{"formula": "Ti3Pt5 on Si(110)", "xc": "ML-r2SCAN meta-GGA", "interface energy [J/m²]": 0.28}
{"formula": "La5Si3 in contact with ZnS(110)", "xc": "ML-r2SCAN meta-GGA", "interface energy [J/m²]": -2.02}
{"formula": "YB2 in contact with ZnS(001)", "xc": "ML-r2SCAN meta-GGA", "interface energy [J/m²]": -0.28}
{"formula": "VPd2 in contact with Si(110)", "xc": "ML-r2SCAN meta-GGA", "interface energy [J/m²]": -0.83}
{"formula": "VAu2 in contact with c-BN(001)", "xc": "ML-r2SCAN meta-GGA", "interface energy [J/m²]": 3.78}
{"formula": "Fe in contact with 6H-SiC(0001)", "xc": "ML-r2SCAN meta-GGA", "interface energy [J/m²]": 4.31}
{"formula": "WRh3 in contact with ZnTe(001)", "xc": "ML-r2SCAN meta-GGA", "interface energy [J/m²]": 1.12}
{"formula": "Co in contact with In2AsP(110)", "xc": "ML-r2SCAN meta-GGA", "interface energy [J/m²]": 1.52}
{"formula": "BePd in contact with GaSb(110)", "xc": "ML-r2SCAN meta-GGA", "interface energy [J/m²]": 0.60}
{"formula": "TiB2 in contact with BeTe(110)", "xc": "ML-r2SCAN meta-GGA", "interface energy [J/m²]": 2.21}
{"formula": "Zr2Si in contact with ZnO(0001)", "xc": "ML-r2SCAN meta-GGA", "interface energy [J/m²]": -4.33}
{"formula": "Mo2C in contact with InGaAs2(001)", "xc": "ML-r2SCAN meta-GGA", "interface energy [J/m²]": 1.57}